# Machine-learning estimates for real and hypothetical materials

Crystal, Symmetry, Theory, me* [m₀]
yttrium oxyborate, No. 36, ML-r²SCAN, 1.71
Cs₃Rb₃Ta₄I₉Cl₉, No. 5, ML-r2SCAN+rVV10, 7.7
Cu₃MgScSe₄, No. 215, ML-r²SCAN, 0.29
GdY2In3O9, P63cm, ML-r²SCAN, 0.40
Cs6Si4P2Pt3, Cmcm, ML-r2SCAN+rVV10, 0.89
Nb(VF₆)F₄, No. 2, ML-r2SCAN+rVV10, 28
NaBi₄Cd₂O₄F₉, No. 15, ML-r²SCAN, 0.94
Mg₂CuHgF₈, No. 12, ML-r²SCAN, 12.8
CsRbSe₂, No. 62, ML-r2SCAN+rVV10, 0.77
C14H16TiNb2O6, P21/c, ML-r2SCAN+rVV10, 11.2
YPdSbO₆, No. 163, ML-r²SCAN, 4.1
RbAg₆Sn₂F₁₅, No. 8, ML-r²SCAN, 0.55
Li₂BaGeS₄, No. 121, "ML-r2SCAN, without spin-orbit coupling, over all directions", 0.49
C₁₆H₁₂BrO₃S, No. 2, ML-r2SCAN+rVV10, 6.4
RbSrHgBr₅, No. 15, ML-r2SCAN+rVV10, 0.54
Cs3Mn2Ga2NiF15, Aea2, ML-r2SCAN+U, 1.89
Li₅Al₃C₅, No. 2, ML-r²SCAN, 0.48
Tl4SnSe3, I4/mcm, ML-r²SCAN, 0.208
C₂₂H₁₇N, No. 5, ML-r2SCAN+rVV10, 5.6
Cs₄Rb₂AlAs₂F₁₅, No. 225, ML-r²SCAN, 3.1
K₃Li(SeO₃)₂, No. 164, ML-r²SCAN, 1.86
La₈InAl₇O₂₄, No. 221, ML-r²SCAN, 0.68
CuNi₂F₆, No. 136, ML-r2SCAN+U+rVV10, 6.8
ThNi₃MoP₂Se₃O₁₇, No. 2, ML-r2SCAN+U, 20.6